Surrogate-model predictions

[ML-predicted r²SCAN+rVV10] NbGa3(101) on a Ru(0001) substrate: W_sep = 4.2 J/m2
[ML-predicted r²SCAN+rVV10] ScPtSb(110) on a B6As(10-11) substrate: W_sep = 2.2 J/m2